Estimates, from a fitted model

# ML-estimated band gap [eV]; ML-estimated shear modulus [GPa]
Ti2RuSSb2 0.28 59
Cs5LiTi6Se27 1.27 11
Tl<sub>2</sub>Hg<sub>2.5</sub>Cd<sub>0.5</sub>Te<sub>4</sub> 0.84 12
Cu<sub>0.665</sub>Ga<sub>0.635</sub>Mg<sub>0.036</sub>Ge<sub>0.324</sub>S<sub>2</sub> 2.33 30
Cs<sub>2</sub>Sn<sub>0.95</sub>Fe<sub>0.05</sub>I<sub>5.89</sub> 1.25 5.0
Yb<sub>1.8</sub>In<sub>0.2</sub>O<sub>3</sub> 4.72 65
SrN1.39Cl0.61O6 4.84 13
Sc<sub>4</sub>TlPS<sub>10</sub> 2.01 26
BaSrAg<sub>2</sub>N<sub>2</sub> (P-3m1, no. 164) 0.94 30
Li<sub>4</sub>Zr<sub>2</sub>TaSnF<sub>19</sub> 5.96 22
Cs<sub>2</sub>P<sub>2</sub>SnS<sub>6</sub> 2.78 8
K1.8Li0.2Ti2O5 (C2/m) 3.75 35
CsAl<sub>5</sub>Cd<sub>4</sub>S<sub>12</sub> 3.43 18
AsOsSe 0.99 110
Na<sub>3</sub>Zn<sub>7</sub>In<sub>5</sub>Te<sub>12</sub>S<sub>4</sub> 1.83 14
Ba8V4Ga3Bi3O27 2.74 33